These calculated values have been blurred a little, so none is exact.

The table lists the approximate r2SCAN+rVV10 with HSE06 band edges electron injection barrier for cubic ZrO2(111) with a hexagonal WN(0001) overlayer (remark: this method failed a lab check: a barrier's change between two metals on one substrate) as 0.66 eV.
For a TaSe2 contact to 1L-ZrS3 (remark: this method failed a lab check: a barrier's change between two contacts, against spectra), approximate r2SCAN+rVV10 with HSE06 band edges gives the electron injection barrier as about 1.03 eV.
For the electron injection barrier for Zr5Pb3 on AlGaAs2(110) (remark: this method failed its lab check), the approximate r2SCAN with HSE06 band edges value is about 0.39 eV.
Modelling cubic In2O3(110) with a cubic LaMg3(110) overlayer (remark: this method failed a lab check: a barrier's change between two metals on one substrate) with approximate r2SCAN+rVV10 with HSE06 band edges, one finds that the electron injection barrier is about -0.17 eV.
Next is Mo3Ge on GaP(110) (remark: this method failed its lab check), where approximate r2SCAN with HSE06 band edges puts the electron injection barrier at about 1.04 eV.
Estimated electron injection barrier for TaPd2 on 6H-SiC(000-1) (remark: this method failed its lab check) (approximate r2SCAN with HSE06 band edges): about 0.46 eV.
In the case of LaB6 on 6H-SiC(0001) (remark: this method failed its lab check), the electron injection barrier from approximate r2SCAN with HSE06 band edges is about -1.2 eV.
